formula, space group, theory, electron effective mass [m₀]
SrO10, P4/mcc, ML-r²SCAN+rVV10, 3.9